A fitted model's guesses for possibly hypothetical materials (not simulated directly):

Crystal & Method & Remark & Hole barrier from the first layer into the second [eV] \\
\hline
junction between InGaSb (In content 31.25%) and aluminum antimonide on a (001) In$_{0.5}$Ga$_{0.5}$Sb substrate & ML-HSE06 + SOC & this method failed a lab check & 0.42 \\
junction between ZnMgS (Zn content 50%) and AlGaAs (Al content 62.5%) on a (001) GaAs substrate & ML-HSE06 + SOC & this method failed a lab check & -1.75 \\
GaAs/Al0.375Ga0.625As on Cd0.4375Mg0.5625S(001) & ML-HSE06 + SOC & this method failed a lab check & 0.23 \\
In0.875Ga0.125As/In0.6875Al0.3125As on AlAs0.9375Sb0.0625(001) & ML-HSE06 + SOC & this method failed a lab check & 0.22 \\
junction between gallium antimonide and InGaP (In content 68.75%) on a (110) InP substrate & ML-HSE06 + SOC & this method failed a lab check & 1.22 \\
Al0.125Ga0.875As/Hg0.125Mg0.875S on GaAs(001) & ML-HSE06 + SOC & this method failed a lab check & 2.03 \\
junction between AlAsSb (Sb content 75%) and AlGaSb (Al content 37.5%) on a (001) GaSb substrate & ML-HSE06 + SOC & this method failed a lab check & -0.38 \\
In0.5625Al0.4375As/ZnTe on InP(001) & ML-HSE06 + SOC & this method failed a lab check & -0.32 \\
junction between MgSSe (Se content 50%) and gallium arsenide on a (001) ZnSe substrate & ML-HSE06 + SOC & this method failed a lab check & -2.02 \\
junction between In$_{0.5625}$Al$_{0.125}$Ga$_{0.3125}$As and In$_{0.75}$Ga$_{0.25}$As$_{0.5}$P$_{0.5}$ on a (001) InAs substrate & ML-HSE06 + SOC & this method failed a lab check & 0.09 \\
In0.3125Al0.6875N/In0.125Al0.5625Ga0.3125N on Al0.25Ga0.75N(0001) & ML-HSE06 + SOC & this method failed a lab check & 0.21 \\
junction between In$_{0.5}$Al$_{0.125}$Ga$_{0.375}$As and InAlP (In content 75%) on a (110) InAs$_{0.625}$P$_{0.375}$ substrate & ML-HSE06 + SOC & this method failed a lab check & 0.39 \\
junction between ZnCdSe (Zn content 68.75%) and Zn$_{0.75}$Mg$_{0.25}$S$_{0.375}$Se$_{0.625}$ on a (001) ZnS$_{0.5}$Te$_{0.5}$ substrate & ML-HSE06 + SOC & this method failed a lab check & 0.37 \\
InAs/In0.625Al0.375As on AlAs0.4375Sb0.5625(001) & ML-HSE06 + SOC & this method failed a lab check & 0.27 \\
MgS0.125Te0.875/Hg0.6875Cd0.3125Te on CdTe(001) & ML-HSE06 + SOC & this method failed a lab check & -0.91 \\
junction between In$_{0.625}$Ga$_{0.375}$As$_{0.8125}$P$_{0.1875}$ and In$_{0.1875}$Ga$_{0.8125}$As$_{0.4375}$Sb$_{0.5625}$ on a (001) GaAs$_{0.25}$Sb$_{0.75}$ substrate & ML-HSE06 + SOC & this method failed a lab check & -0.39 \\
junction between cadmium selenide and magnesium selenide on a (001) Zn$_{0.25}$Cd$_{0.75}$Se substrate & ML-HSE06 + SOC & this method failed a lab check & 0.84 \\
AlAs0.3125P0.6875/Al0.0625Ga0.9375As0.375P0.625 on GaAs(110) & ML-HSE06 + SOC & this method failed a lab check & -0.57 \\
junction between ZnS$_{0.625}$Se$_{0.125}$Te$_{0.25}$ and Al$_{0.375}$Ga$_{0.625}$As$_{0.8125}$P$_{0.125}$Sb$_{0.0625}$ on a (110) InAs substrate & ML-HSE06 + SOC & this method failed a lab check & -0.51 \\
junction between In$_{0.0625}$Al$_{0.1875}$Ga$_{0.75}$As and ZnS$_{0.125}$Se$_{0.8125}$Te$_{0.0625}$ on a (001) GaAs substrate & ML-HSE06 + SOC & this method failed a lab check & 0.74 \\
junction between In$_{0.0625}$Ga$_{0.9375}$As$_{0.125}$Sb$_{0.875}$ and indium phosphide on a (110) InP substrate & ML-HSE06 + SOC & this method failed a lab check & 1.25 \\
Zn0.5625Mg0.4375S/Zn0.3125Mg0.6875S0.875Se0.125 on Zn0.875Mg0.125S(110) & ML-HSE06 + SOC & this method failed a lab check & -0.02 \\
junction between indium phosphide and GaAsSb (Sb content 12.5%) on a (001) GaSb substrate & ML-HSE06 + SOC & this method failed a lab check & -0.63 \\
InAs/In0.75Ga0.25P on In0.125Al0.875As(001) & ML-HSE06 + SOC & this method failed a lab check & 0.71 \\